These calculated values have been blurred a little, so none is exact

Al substituting for Ti paired with Mg substituting for Ti (AlTi–MgTi) in rutile TiO2 was studied in approximate DFT-HSE06 (remark: sensitive to the host's soft mode), where its E(0/3−) - E_VBM equals 0.61 eV. Ca substituting for Hf paired with Ta substituting for Hf (CaHf–TaHf) in monoclinic HfO2 was studied in approximate DFT-HSE06, where its binding energy Eb ((Ca_Hf-Ta_Hf)′′′ formed from Ca_Hf′′ + Ta_Hf′, energy cost of separating the pair) equals -0.4 eV. Within approximate DFT-HSE06, N substituting for O paired with Ta substituting for Hf (NO–TaHf) in HfZrO4 (hafnium zirconium oxide) (Pc) (ordered alloy structure) is found to have a binding energy Eb ((N_O-Ta_Hf)^{••} formed from N_O^{•} + Ta_Hf^{•}, energy cost of separating the pair) of 0.17 eV. F substituting for O paired with N substituting for O (FO–NO) in MgO (magnesium oxide) (Fm-3m) was studied in approximate DFT-HSE06 (remark: F_O–N_O(+4) may not be converged), where its E(4+/2+) - E_VBM equals 0.32 eV. F substituting for C paired with Sc substituting for Si (FC–ScSi) in 4H-SiC was studied in approximate DFT-HSE06, where its binding energy Eb ((F_C-Sc_Si)^{×} formed from F_C^{•} + Sc_Si′, energy cost of separating the pair) equals 2.39 eV. Within approximate DFT-HSE06, Al on Si's site next to Al on Si's site in HfSiO4 (I41/amd) is found to have a binding energy Eb ((Al_Si-Al_Si)^{×} formed from Al_Si^{×} + Al_Si^{×}, energy cost of separating the pair) of 0.86 eV. Diffusion of the Be_Al-V_Al complex in AlN (aluminum nitride) (P63mc) (wurtzite, q = -4) was studied in approximate DFT-r2SCAN (remark: The guest and the vacancy have formal charges of one sign, so they may repel, and be kept together only by the definition), where its (0 0 1) in-plane migration barrier equals 1.9 eV. Ga on Sb's site next to Si on Sb's site in zinc-blende GaSb (F-43m) was studied in approximate DFT-HSE06, where its binding energy Eb ((Ga_Sb-Si_Sb)′′′ formed from Ga_Sb′′ + Si_Sb′, energy cost of separating the pair) equals -0.24 eV. Within approximate DFT-HSE06, Hf on La's site next to Zr on La's site in hexagonal La2O3 (P-3m1) is found to have an E(2+/0) - E_VBM of 4.31 eV. Al substituting for Si paired with Al substituting for Si (AlSi–AlSi) in sinoite (Si2N2O) was studied in approximate DFT-HSE06, where its binding energy Eb ((Al_Si-Al_Si)^{×} formed from Al_Si^{×} + Al_Si^{×}, energy cost of separating the pair) equals 0.6 eV. A single vacancy paired with interstitial Li (V_Si–Li_i) in c-Si was studied in approximate DFT-HSE06 (remark: the atom fills the vacancy), where its E(−/2−) - E_VBM equals 0.74 eV. Within approximate DFT-HSE06, interstitial H next to interstitial H in diamond-cubic Ge (Fd-3m) is found to have a binding energy Eb (neutral pair from neutral constituents, energy cost of separating the pair) of 1.87 eV. Within approximate DFT-HSE06, La on Al's site next to Ti on Al's site in α-Al2O3 (R-3c) is found to have an E(0/−) - E_VBM of 6.32 eV. Within approximate DFT-HSE06, Be substituting for Ga paired with interstitial F (Be_Ga–F_i) in wurtzite GaN (remark: Be_Ga–F_i can rearrange into a lower defect; F_i can rearrange into a lower defect) is found to have a binding energy Eb (neutral pair from neutral constituents, energy cost of separating the pair) of 1.78 eV. Within approximate DFT-HSE06, an oxygen divacancy (VO–VO) in rutile GeO2 (P42/mnm) is found to have a binding energy Eb (Fermi level in the middle of the gap, energy cost of separating the pair) of 0.41 eV. Zr on Si's site next to interstitial O in alpha-quartz SiO2 (P3221) was studied in approximate DFT-HSE06, where its binding energy Eb ((Zr_Si-O_i)′ formed from Zr_Si^{×} + O_i′, energy cost of separating the pair) equals 1.47 eV.